Rough figures, taken from calculations and perturbed at random

{"compound": "monoclinic HfO2", "space_group": "P21/c", "system": "C on O's site next to S on O's site", "method": "approximate HSE06", "remark": "a level of C_O–S_O may be missing", "association energy (C_O^•• + S_O^× ⇌ (C_O-S_O)^••, energy released on pairing) [eV]": 2.1}
{"compound": "β-Ga2O3", "system": "chlorine–magnesium complex (Cl_O–Mg_Ga)", "method": "approximate HSE06", "association energy (Cl_O^• + Mg_Ga′ ⇌ (Cl_O-Mg_Ga)^×, energy released on pairing) [eV]": 0.62}
{"compound": "monoclinic ZrO2", "space_group": "P21/c, monoclinic", "system": "yttrium–fluorine complex (Y_Zr–F_i)", "method": "approximate HSE06", "remark": "Y_Zr–F_i(0) can rearrange into a lower defect; the host may rearrange around Y_Zr–F_i(0); Y_Zr–F_i can rearrange into a lower defect; F_i(+1) can rearrange into a lower defect; F_i can rearrange into a lower defect", "association energy (Y_Zr′ + F_i^• ⇌ (Y_Zr-F_i)^×, energy released on pairing) [eV]": 1.5}
{"compound": "GaN", "system": "manganese–zinc complex (Mn_Ga–Zn_Ga)", "method": "approximate HSE06", "(0/1-) CTL below the CBM [eV]": 1.46}
{"compound": "InP", "system": "beryllium–phosphorus complex (Be_In–P_In)", "method": "approximate HSE06", "association energy (Be_In′ + P_In^• ⇌ (Be_In-P_In)^×, energy released on pairing) [eV]": 0.36}
{"compound": "Si", "system": "aluminum–bismuth complex (Al_Si–Bi_Si)", "method": "approximate HSE06", "association energy (Fermi energy at the valence band edge, energy released on pairing) [eV]": 1.03}
{"compound": "InGaZnO4", "space_group": "P2/m, monoclinic", "system": "gallium–vacancy complex (Ga_Zn–V_Zn), long-range-ordered alloy", "method": "approximate HSE06", "association energy (Ga_Zn^• + V_Zn′′ ⇌ (Ga_Zn-V_Zn)′, energy released on pairing) [eV]": 1.29}
{"compound": "theta-Al2O3", "system": "hafnium–hafnium complex (Hf_Al–Hf_Al)", "method": "approximate HSE06", "(2+/1+) CTL above the VBM [eV]": 4.63}
{"compound": "GaAs", "system": "interstitial nitrogen diffusion, q=-1", "method": "approximate r2SCAN", "migration energy (E_m) for three-dimensional transport [eV]": 1.31}
{"compound": "α-quartz SiO2", "space_group": "P3221", "system": "Al on Si's site next to interstitial Li", "method": "approximate HSE06", "remark": "some electrons of Al_Si–Li_i(-2) may be the host's own", "(0/2-) CTL above the VBM [eV]": 7.94}
{"compound": "4H-SiC", "system": "fluorine–germanium complex (F_C–Ge_Si)", "method": "approximate HSE06", "association energy (F_C^••• + Ge_Si^× ⇌ (F_C-Ge_Si)^•••, energy released on pairing) [eV]": 0.19}
{"compound": "hexagonal BN", "space_group": "P63/mmc, hexagonal", "system": "interstitial platinum diffusion, q=0", "method": "approximate HSE06", "migration energy barrier E_m parallel to the (0 0 1) plane [eV]": 0.54}